Machine-learning estimates, not calculations

According to ML-HSE06, a Mn interstitial beside a K interstitial in 4H-SiC (space group P63mc) has a binding energy (positive if they attract) (K_i(+1) + Mn_i(+2) → K_i–Mn_i(+3)) of -0.58 eV.

According to ML-r2SCAN, interstitial Fe diffusion in Ge (space group Fd-3m) (diamond-cubic, charge +3) has a kinetic barrier to long-range diffusion of 0.63 eV.

According to ML-estimated HSE06, the Be_Ti-F_O complex in anatase TiO2 has a neutral binding energy of 2.82 eV.

According to estimated r2SCAN, interstitial Ta with charge +2 in SiGe (ordered zinc-blende) has a migration barrier of 2.21 eV.

At the ML-HSE06 level, substitutional nitrogen on the fluorine sublattice paired with silicon in place of one fluorine atom in cubic CaF2 (remark: shallow levels aren't counted) shows a +7/+5 level, VBM-referenced of 0.64 eV.

According to ML-predicted HSE06, F on S's site next to interstitial O in 2H-MoS2 has a binding energy (positive if they attract) (between neutral defects) of 0.51 eV.

At the surrogate HSE06 level, a complex of a Ba_Y substitution and Sr at an Y site in bixbyite Y2O3 shows an energy lowering upon pairing, Ba_Y(+1) + Sr_Y(0) → Ba_Y–Sr_Y(+1) of 0.62 eV.

At the ML-HSE06 level, Ca on the Al sublattice with the N_i defect as its nearest neighbour in wurtzite AlN shows a binding energy (positive if they attract) (Ca_Al(-1) + N_i(0) → Ca_Al–N_i(-1)) of 0.52 eV.

According to ML-HSE06, a vacancy on the P site next to a N interstitial in zinc-blende InP (remark: shallow levels aren't counted) has a transition level above valence band (+1/0) of 0.49 eV.

According to ML-predicted HSE06, the 1NN complex of substitutional Y on the Zn site with the N_O substitutional defect in crystalline InGaZnO4, with Ga and Zn ordered in rows has a pair binding energy at total charge +1 of -0.16 eV.

At the surrogate HSE06 level, a complex of Ag on the Hf site and N substituting for O in Hf0.5Zr0.5O2 in hafnia's polar orthorhombic form, with Hf and Zr in alternate (001) planes shows a Fermi-level-dependent binding energy at the host's own trapped hole's level of 2.16 eV.

According to ML-HSE06, I on O's site next to interstitial vanadium (V, which isn't a vacancy) in cubic Sc2O3 (space group Ia-3) has an association energy (positive if bound) for (I$_{\mathrm{O}}$-vanadium$_{\mathrm{i}}$)$^{3+}$ from I$_{\mathrm{O}}^{+}$ + vanadium$_{\mathrm{i}}^{2+}$ of -0.32 eV.

At the ML-predicted HSE06 level, substitutional Mo on the Ga sublattice next to O on the As site in zinc-blende GaAs shows an energy released by the reaction Mo_Ga(+1) + O_As(+1) → Mo_Ga–O_As(+2) of 0.33 eV.

At the estimated HSE06 level, a complex of arsenic at a gallium site and arsenic at an oxygen site in beta-Ga2O3 (space group C2/m) (remark: shallow levels aren't counted) shows a +1/-1 level below the conduction band minimum of 0.75 eV.

According to ML-estimated HSE06, the Li_Al-Si_Al pair in α-Al2O3 has a complex binding energy for total charge +2 of 0.09 eV.

According to ML-predicted HSE06, one Fe atom in place of a host Ga atom and the Ga interstitial side by side in wurtzite GaN (space group P63mc) (remark: shallow levels aren't counted) has a transition level below conduction band (+2/0) of 0.58 eV.

At the ML-estimated HSE06 level, silver in place of one zinc atom next to yttrium substituting for zinc in zinc-blende ZnS (remark: shallow levels aren't counted) shows a thermodynamic charge transition level (+1/0) from the valence band of 0.28 eV.

According to ML-HSE06, Ti on Hf's site next to interstitial Co in monoclinic HfO2 has a pair binding energy (Ti_Hf(-1) + Co_i(-1) → Ti_Hf–Co_i(-2)) of 0.42 eV.

At the ML-estimated HSE06 level, Ga replacing a N atom beside a Be atom occupying a B site in hexagonal BN shows a binding energy for E_F pinned at the valence band's top of 4.35 eV.

At the ML-r2SCAN level, interstitial Mn atoms in the +3 charge state in rhombohedral LaAlO3 shows a migration enthalpy of 1.56 eV.

At the ML-estimated HSE06 level, a complex of I occupying one O site and F occupying one O site at nearest-neighbour separation in tetragonal rutile SnO2 (remark: shallow levels aren't counted) shows a location of ε(+4/+2) above the valence band edge of 0.1 eV.

According to ML-predicted HSE06, the Al_Cu-C_i complex in cuprite Cu2O has a binding energy when E_F lies at the valence band's top of -0.62 eV.

According to ML-HSE06, Y occupying one Be site with substitutional C on the O site as its nearest neighbour in wurtzite BeO (remark: shallow levels aren't counted) has a location of ε(+1/0) above the valence band edge of 3.56 eV.

At the ML-HSE06 level, the nearest-neighbour configuration of a single Br atom replacing C and Si substituting for C in diamond (C) shows an association energy for Br_C(+3) + Si_C(0) → Br_C–Si_C(+3) of -0.37 eV.

At the surrogate HSE06 level, the Co interstitial directly beside Te substituting for Si in diamond cubic Si (space group Fd-3m) (remark: shallow levels aren't counted) shows a +3/+2 level relative to the VBM of 0.13 eV.

At the ML-estimated r2SCAN level, arsenic hopping via vacancies in HfSiO4 (space group I41/amd) (zircon-type, on O's site, paired with a vacancy of O, charge -1) shows a migration barrier of 4.01 eV.

At the ML-estimated HSE06 level, a single N interstitial with the Si_La substitutional defect as its nearest neighbour in A-type La2O3 (remark: shallow levels aren't counted) shows a thermodynamic charge transition level (+2/0) from the valence band of 2.44 eV.

At the ML-r²SCAN level, interstitial vanadium diffusion in zinc-blende aluminum arsenide (space group F-43m) (doubly positive) shows a migration barrier of 1.68 eV.

At the estimated HSE06 level, O on the Te sublattice next to the Zr_Zn substitutional defect in zinc-blende ZnTe (remark: shallow levels aren't counted) shows a ε(+2/0) above the valence band maximum of 1.15 eV.

At the surrogate HSE06 level, the Nb_In-F_i pair in bixbyite In2O3 (space group Ia-3) shows a pair binding energy at total charge +1 of 1.01 eV.

At the ML-predicted HSE06 level, a nearest-neighbor pair of Ge substituting for Zr and C at a Zr site in m-ZrO2 shows a binding energy (positive if they attract) (C_Zr(+1) + Ge_Zr(0) → C_Zr–Ge_Zr(+1)) of 0.86 eV.

According to estimated r2SCAN, interstitial P diffusion in CdTe (space group F-43m) (zinc-blende, charge +1) has an activation energy for migration of 0.68 eV.